{"compound": "Sc2PtNi(331) surface", "space_group": "No. 225", "method": "ML-r2SCAN meta-GGA", "E_vac − EF [eV]": 3.50}